Rough figures, taken from calculations and perturbed at random

approximate HSE06 predicts that the nearest-neighbour configuration of an empty N lattice site and Al substituting for Ga in wurtzite GaN (P63mc) has a +3/+1 level, VBM-referenced of 1.04 eV.